Surrogate-model predictions

Within ML-HSE06, a nearest-neighbor pair of interstitial oxygen and an extra, interstitial copper atom in polar orthorhombic HfO2 is found to have a binding energy at E_F = the host's own trapped hole's level of -1.01 eV.

Within ML-estimated HSE06, Y on Ga's site next to interstitial O in wurtzite GaN is found to have an association energy for Y_Ga(0) + O_i(-2) → Y_Ga–O_i(-2) of 0.87 eV.

Within surrogate HSE06, the K_i defect as a nearest neighbour of a single Al vacancy in θ-Al2O3 (C2/m) (remark: shallow levels aren't counted) is found to have an energy of the +1/0 transition above the valence band top of 0.45 eV.

A nearest-neighbor pair of a Fe atom at an interstitial site and substitutional Cl on the C sublattice in 4H-SiC was studied in estimated HSE06, where its charge-conserving binding energy for Cl_C(+3) + Fe_i(+1) → Cl_C–Fe_i(+4) equals -1.74 eV.